Estimated by a model fitted to DFT

With surrogate r2SCAN+rVV10, we obtain for tetragonal TaAs (103) covered by cubic HoRh (110) a separation work of 2.6 J/m^2.

With surrogate r2SCAN+rVV10, we obtain for P4/nmm Ta2Se(001) on Pmna PdP2O6(010) (remark: this method failed a lab check: work of separation) a separation work of 0.5 J/m^2.

With surrogate r2SCAN+rVV10, we obtain for orthorhombic K2Se3 (110) covered by trigonal HfS2 (0001) a separation work of 0.3 J/m^2.

Calculations on hexagonal Ru2B3 (10-12) covered by cubic Na (110) with surrogate r2SCAN+rVV10 yield a separation work of 1.9 J/m^2.